# Estimates from a network trained on simulations for possibly hypothetical materials (not first-principles results)

Q: What does ML-HSE06 give for strontium magnesium tungstate (Sr2MgWO6) (space group #166)?
A: The predicted minimum direct band gap is 4.3 eV.